ML estimates for real and hypothetical materials (not first-principles results)

amorphous silicon sodium oxide (Si0.69Na0.31O1.535) by ML-r2SCAN+rVV10 (remark: a learned potential made the glass) -> density 2.3 g/cm³
a-Sb-Se-As (46 at.% Se and 7 at.% As, balance Sb) by ML-r2SCAN+rVV10 (remark: a learned potential made the glass) -> density 5.4 g/cm³
amorphous Sb31In24W24Ge21 oxide by ML-r2SCAN+rVV10 (remark: a learned potential made the glass) -> density 5.8 g/cm³
a-SiHfON (29.9 at.% Si, 6.6 at.% Hf, 44.4 at.% O and 19 at.% N) by ML-r2SCAN+rVV10 (remark: a learned potential made the glass) -> density 3.8 g/cm³
a-In-Ti-Mg-O (cation ratio In:Ti:Mg = 81:13:6) by ML-r2SCAN+rVV10 (remark: a learned potential made the glass) -> density 6.4 g/cm³
amorphous Fe49Hf38Y13 oxide by ML-r2SCAN+rVV10 (remark: a learned potential made the glass) -> density 7.2 g/cm³
amorphous zirconium titanium aluminum oxide (Zr0.47Ti0.45Al0.08O1.96) by ML-r2SCAN+rVV10 (remark: a learned potential made the glass) -> density 4.7 g/cm³
amorphous hafnium aluminum titanium oxide (Hf0.5Al0.3Ti0.2O1.85) by ML-r2SCAN+rVV10 (remark: a learned potential made the glass) -> density 6.9 g/cm³
a-WBaON (26 at.% W, 1.4 at.% Ba, 58.8 at.% O and 13.8 at.% N) by ML-r2SCAN+rVV10 (remark: a learned potential made the glass) -> density 6.4 g/cm³
amorphous Mo66Si18Ti16 by ML-r2SCAN (remark: a learned potential made the glass) -> density 8.1 g/cm³
amorphous Ni55Ga45 oxide by ML-r2SCAN+rVV10 (remark: a learned potential made the glass) -> density 5.4 g/cm³
a-YAlON (37.6 at.% Y, 7.7 at.% Al, 28.5 at.% O and 26.3 at.% N) by ML-r2SCAN+rVV10 (remark: a learned potential made the glass) -> density 4.8 g/cm³